Rough figures, taken from calculations and perturbed at random

A single Si atom replacing Hf as a nearest neighbour of the N_O substitutional defect in ferroelectric orthorhombic HfO2 was studied in approximate HSE06 (remark: N_O–Si_Hf(+4) has rearranged away from the named sites), where its (+4/+3) level measured from the valence band maximum equals 2.29 eV.